Output of a DFT surrogate for real and hypothetical materials:

With ML-r2SCAN, we obtain for the (111) facet of SrB2O4 (No. 41) (from the bulk band edges) an ionization potential of 6.66 eV.
With ML-r2SCAN, we obtain for the (10-14) facet of In2C3O9 (No. 155) (from the bulk band edges) an ionization potential of 7.90 eV.